crystal & space group & method & remark & result \\
\hline
BeCdSi₂P₄ & I4̄2m, No. 121 & ML-HSE06 & - & atomic volume 18.7 Å^3/atom \\
Sb (0001)/WB (112) interface & - & ML-r²SCAN+rVV10 & this method failed a lab check & work of adhesion (capped at twice the metal surface energy) 0.60 J/m^2 \\
Bi2As2O5S & P-1 & ML-r²SCAN, of the electrons alone, at long wavelengths & - & Δn 0.218 \\
Zr₂Ni₇ & R3̄m, No. 166 & ML-r2SCAN & - & bulk-to-shear modulus ratio 2.28 \\
YMg₃Sn₂Ge₁₂ & P4mm, No. 99 & ML-r2SCAN & - & atomic volume 22.3 Å^3/atom \\
Sr₂MnAgIn₄ & Amm2, No. 38 & ML-r2SCAN & - & universal anisotropy 0.73 \\
Zr9AsO20 & Pmm2 & ML-r²SCAN+U and HSE06 & - & k²_max (thickness-shear mode) 26.9 % \\
Cs2RbK3H6 & C2/m & ML-r²SCAN+rVV10 & - & energy separation to the next conduction band 0.47 eV \\